Estimated by a model fitted to DFT

* ZnS (F-43m), Co interstitial [0], zinc-blende: ML-r2SCAN migration barrier 0.4 eV
* Sc2O3, Nb(Sc) diffusing via V(Sc) in charge state -1, bixbyite: ML-predicted r2SCAN migration energy 3.01 eV
* wurtzite AlN, interstitial Ar atoms in charge state 0: ML-HSE06 migration enthalpy 0.89 eV
* Al2O3 (C2/m), tantalum migration by the interstitial mechanism, θ-phase, charge 0: surrogate r2SCAN migration barrier 0.83 eV
* TiO2 (P42/mnm), Te migration by the vacancy mechanism, rutile, on O's site, paired with a vacancy of O, charge +2: ML-estimated r2SCAN migration barrier 2.37 eV
* YOF (R-3m), Zr migration by the vacancy mechanism, rhombohedral, on Y's site, paired with a vacancy of Y, charge -2: ML-predicted r2SCAN kinetic barrier to long-range diffusion 3.33 eV
* 3C-SiC, O_C-V_C pair with charge 0: estimated r2SCAN migration barrier 3.91 eV
* Ge (Fd-3m), Mg migration by the vacancy mechanism, diamond-cubic, on Ge's site, paired with a vacancy of Ge, charge -4: ML-predicted r2SCAN migration barrier 1.42 eV
* zinc-blende GaSb, interstitial Ca carrying total charge +2: surrogate r2SCAN migration barrier 1.27 eV
* GeO2 (P42/mnm), S interstitial [0], rutile: ML-estimated r2SCAN energy barrier for diffusion (excluding formation) 0.8 eV
* HfO2 (Pca21), I on the O site paired with a O vacancy carrying total charge +3, polar orthorhombic: surrogate HSE06 energy barrier for diffusion (excluding formation) 2.24 eV
* ZnTe, -2 state of Ti_Zn + V_Zn complex, zinc-blende: surrogate r2SCAN migration barrier 1.44 eV
* litharge-type SnO, Ba interstitial with charge +2: estimated r2SCAN diffusion barrier 0.8 eV
* silicon, +2 state of mobile interstitial Cd: estimated r2SCAN rate-limiting migration barrier 0.57 eV
* Si3N4, Sb interstitial in charge state -1, β-phase: ML-estimated r2SCAN diffusion barrier 0.29 eV
* ZrO2 (P21/c), interstitial tungsten diffusion, monoclinic, charge +1: ML-predicted r2SCAN migration barrier 2.92 eV
* GaP, diffusing La interstitials carrying total charge +3, zinc-blende: ML-estimated HSE06 diffusion barrier 1.58 eV
* Si2N2O, mobile interstitial Ta carrying total charge +1, orthorhombic: ML-predicted r2SCAN migration barrier 0.88 eV
* bulk 2H-MoS2, Ga_int, q = -1: ML-predicted r2SCAN long-range migration barrier 1.22 eV
* In2O3 (Ia-3), Ti migration by the interstitial mechanism, bixbyite, charge +2: ML-estimated r2SCAN long-range migration barrier 1.66 eV
* ZnO, diffusing Pd interstitials with charge +2, wurtzite: estimated HSE06 migration barrier 0.97 eV
* zinc-blende BAs, +1 state of Ti on B moving with a neighbouring V_B: estimated r2SCAN long-range migration barrier 4.01 eV
* wurtzite BeO, S on interstitial sites [0]: surrogate r2SCAN energy barrier for diffusion (excluding formation) 1.45 eV
* Rh (Fm-3m), Au hopping via vacancies, fcc, on Rh's site, paired with a vacancy of Rh: ML-estimated r2SCAN activation energy for migration 1.79 eV